Estimates, from a fitted model

# ML-estimated work function φ [eV]; ML-estimated highest phonon frequency ω_max [cm⁻¹]; ML-estimated formation enthalpy [eV/atom]; ML-estimated shear modulus G [GPa]; ML-estimated compression modulus [GPa]
V<sub>2</sub>SiS<sub>4</sub> 5.11 537 -1.0 49.0 89
Zn<sub>0.7</sub>Si<sub>1.3</sub>N<sub>2</sub> 5.31 976 -1.1 135 208
Cu<sub>3</sub>SPb 4.36 294 -0.15 26.0 73
Nd<sub>4</sub>N<sub>2</sub>O<sub>3</sub> 3.02 541 -2.8 56 121
ZrC<sub>0.819</sub>N<sub>0.091</sub> 3.49 619 -1.1 164 214
ordered AgAlTe<sub>1.5</sub>S<sub>0.5</sub> 5.06 395 -0.54 17.5 49.0
CsOs<sub>2</sub>As<sub>2</sub> 1.42 312 -0.23 30.4 54
Cs<sub>4</sub>Ni<sub>3</sub>Se<sub>12</sub> 3.84 300 -0.65 8.2 17.2
Co<sub>0.4</sub>Ni<sub>0.6</sub>Ge 4.80 306 -0.28 69 150
MnNiO<sub>2</sub> 4.79 418 -1.7 71 165
LiTbSi 2.73 364 -0.64 51 64
NbC<sub>2</sub> 4.32 822 -0.34 208 293
SrCu (No. 194) 2.67 174 -0.06 9.8 23.4
CuAg<sub>2</sub>TeS 4.99 292 -0.14 15.0 57